Ir<sub>2</sub>SnAu(010) slab [Pmc2<sub>1</sub>, #26] | ML-r²SCAN | surface energy per unit area: 1.11 J m-2
Nb<sub>6</sub>ZnIn(130) slab [Cmmm, #65] | ML-r²SCAN | surface energy per unit area: 2.12 J m-2